Task: estimate the ML-r2SCAN result for the zirconia/crystalline Nb₃ZrN₄ interface (remark: a learned potential made the glass; this method failed a lab check).
Answer: effective workfunction Φ_eff 3.58 eV

Q: What does ML-r2SCAN give for the hafnium silicate/Rh₃Cu interface (remark: a learned potential made the glass; this method failed a lab check)?
A: The effective workfunction Φ_eff is 4.81 eV.

Q: What does ML-r2SCAN give for the hafnium oxide/crystalline CrMo interface, with 4.5 O/nm² at the interface (remark: a learned potential made the glass; this method failed a lab check)?
A: The effective workfunction Φ_eff is 4.21 eV.

Task: estimate the ML-r2SCAN result for the alumina/yttrium interface (remark: a learned potential made the glass; this method failed a lab check).
Answer: effective workfunction Φ_eff 3.43 eV

Q: What does ML-r2SCAN give for the silica/AuW interface (remark: a learned potential made the glass; this method failed a lab check)?
A: The effective workfunction Φ_eff is 4.42 eV.

Task: estimate the ML-r2SCAN result for the hafnium oxide/In₃Sn interface (remark: a learned potential made the glass; this method failed a lab check).
Answer: effective workfunction Φ_eff 4.03 eV

Q: What does ML-r2SCAN give for the alumina/Mo₃Be interface (remark: a learned potential made the glass; this method failed a lab check)?
A: The effective workfunction Φ_eff is 3.99 eV.

Task: estimate the ML-r2SCAN result for the alumina/crystalline Ir₃Ag interface (remark: a learned potential made the glass; this method failed a lab check).
Answer: effective workfunction Φ_eff 5.10 eV